Estimated by a model fitted to DFT

When C on Ga's site next to Na on Ga's site in wurtzite GaN (P63mc) is calculated with estimated DFT-HSE06, the binding energy for C_Ga^{•} + Na_Ga′′ -> (C_Ga-Na_Ga)′ (isolated defects minus complex) is 1.67 eV.
We ran estimated DFT-HSE06 on Li on In's site next to Zn on In's site in bixbyite In2O3 (Ia-3) and found that its binding energy for Li_In′′ + Zn_In′ -> (Li_In-Zn_In)′′′ (isolated defects minus complex) is -0.7 eV.
When the B_Si–Li_Si center in α-quartz silicon dioxide is calculated with estimated DFT-HSE06 (remark: shallow levels aren't counted), the (3-/2-) CTL below the CBM is 3.14 eV.
We ran ML-estimated DFT-HSE06 on the As_C–La_C center in cubic diamond (carbon) (remark: shallow levels aren't counted) and found that its (0/+) CTL above the VBM is 2.31 eV.
We ran ML-DFT-HSE06 on the Sr_Si–Zn_Si center in diamond cubic silicon and found that its binding energy for Sr_Si^{•} + Zn_Si′ -> (Sr_Si-Zn_Si)^{×} (isolated defects minus complex) is 2.39 eV.
When a vacancy of Cu next to interstitial Fe in Cu2O (Pn-3m) is calculated with ML-predicted DFT-HSE06 (remark: shallow levels aren't counted), the (0/+) CTL above the VBM is 1.41 eV.
When the Be_Al–Hf_Al center in alpha-aluminum oxide is calculated with ML-DFT-HSE06 (remark: shallow levels aren't counted), the (+/2+) CTL above the VBM is 0.47 eV.
When the B_Si–Be_Si center in disilicon dinitride oxide (Si2N2O) (Cmc21) is calculated with ML-DFT-HSE06, the binding energy for B_Si^{×} + Be_Si′ -> (B_Si-Be_Si)′ (isolated defects minus complex) is 1.01 eV.
We ran estimated DFT-HSE06 on Co migration by the interstitial mechanism in LiTaO3 (R3c) (rhombohedral, charge +1) and found that its migration barrier is 1.2 eV.
We ran ML-estimated DFT-HSE06 on the As_O–Nb_Sn center in rutile stannic oxide (P42/mnm) (remark: shallow levels aren't counted) and found that its (4+/6+) CTL above the VBM is 0.81 eV.
We ran surrogate DFT-HSE06 on the Al_B–In_B center in boron nitride (BN) (F-43m) (remark: shallow levels aren't counted) and found that its (0/+) CTL above the VBM is 0.55 eV.
We ran estimated DFT-HSE06 on the Mo_Hf–Zr_Hf center in polar orthorhombic hafnia (Pca21) (remark: shallow levels aren't counted) and found that its (4-/3-) CTL above the VBM is 5.52 eV.
When the C_P–V_P center in zinc-blende gallium(III) phosphide is calculated with surrogate DFT-HSE06 (remark: shallow levels aren't counted), the (2-/0) CTL above the VBM is 1.51 eV.
We ran ML-predicted DFT-HSE06 on the Fe_Ga–Te_O center in IGZO (InGaZnO4) (P2/m) (ordered alloy structure) and found that its binding energy for Fe_Ga^{×} + Te_O^{••••} -> (Fe_Ga-Te_O)^{••••} (isolated defects minus complex) is 0.68 eV.
When the Nb_Zr–Zn_Zr center in monoclinic zirconium dioxide (P21/c) is calculated with ML-predicted DFT-HSE06 (remark: shallow levels aren't counted), the (+/2+) CTL above the VBM is 0.38 eV.
We ran surrogate DFT-HSE06 on interstitial Cu next to interstitial Sn in alpha-SnO (P4/nmm) and found that its binding energy for E_F at the CBM (isolated defects minus complex) is 0.31 eV.
We ran ML-estimated DFT-HSE06 on B on Hf's site next to Li on Zr's site in HfZrO4 (Pc) (an ordered alloy) and found that its binding energy for Fermi level at the host's own trapped hole's level (isolated defects minus complex) is 1.24 eV.
When La on Al's site next to interstitial K in wurtzite AlN (P63mc) is calculated with ML-estimated DFT-HSE06 (remark: shallow levels aren't counted), the (-/+) CTL above the VBM is 5.35 eV.
We ran surrogate DFT-r2SCAN on Au interstitial migration in rhombohedral LAO (1+ charge state) and found that its migration barrier is 1.13 eV.
We ran ML-estimated DFT-r2SCAN on Zr migration by the vacancy mechanism in TiSi2 (Fddd) (C54, on Si's site, paired with a vacancy of Si) and found that its migration barrier is 1.51 eV.
We ran estimated DFT-HSE06 on the In_Si–V_Si center in beta-silicon nitride and found that its binding energy for In_Si′ + V_Si′′ -> (In_Si-V_Si)′′′ (isolated defects minus complex) is -0.4 eV.
When the Bi_Si–Be_i center in 4H-silicon carbide (P63mc) is calculated with surrogate DFT-HSE06, the binding energy for E_F at the CBM (isolated defects minus complex) is 0.61 eV.
We ran ML-predicted DFT-HSE06 on interstitial Cr next to interstitial vanadium (V, which isn't a vacancy) in zinc-blende InP (F-43m) (remark: shallow levels aren't counted) and found that its (0/+) CTL above the VBM is 1.24 eV.
When Se migration by the interstitial mechanism in Ga2O3 (C2/m) (β-phase, charge +4) is calculated with ML-predicted DFT-r2SCAN, the migration barrier is 1.35 eV.
When the Cu_Ga–Re_In center in CuAu-I ordered As2GaIn (P-4m2) (ordered alloy structure) is calculated with ML-predicted DFT-HSE06 (remark: shallow levels aren't counted), the (-/0) CTL above the VBM is 0.56 eV.
We ran ML-DFT-r2SCAN on Sb migration by the interstitial mechanism in ZnS (F-43m) (zinc-blende, charge 0) and found that its migration barrier is 0.63 eV.
We ran surrogate DFT-HSE06 on Hf on Ti's site next to S on O's site in anatase TiO2 (I41/amd) and found that its binding energy for Hf_Ti^{×} + S_O^{×} -> (Hf_Ti-S_O)^{×} (isolated defects minus complex) is -0.23 eV.
When Sn on Ge's site next to Y on Ge's site in alpha-quartz GeO2 (P3121) is calculated with estimated DFT-HSE06, the binding energy for Sn_Ge^{×} + Y_Ge′ -> (Sn_Ge-Y_Ge)′ (isolated defects minus complex) is -0.05 eV.
When As interstitial migration in zircon-type hafnium orthosilicate (1+ charge state) is calculated with estimated DFT-r2SCAN, the migration barrier is 0.69 eV.
We ran ML-DFT-HSE06 on the Ca_Ga–Li_Ga center in zinc-blende gallium(III) arsenide (F-43m) (remark: shallow levels aren't counted) and found that its (3-/2-) CTL above the VBM is 0.8 eV.
We ran surrogate DFT-HSE06 on the B_Mg–Ca_Mg center in B1 magnesia and found that its binding energy for B_Mg^{•} + Ca_Mg^{•} -> (B_Mg-Ca_Mg)^{••} (isolated defects minus complex) is 0.51 eV.
We ran ML-predicted DFT-HSE06 on the Ga_Y–O_i center in bixbyite yttria and found that its binding energy for Ga_Y^{•} + O_i^{•} -> (Ga_Y-O_i)^{••} (isolated defects minus complex) is 0.91 eV.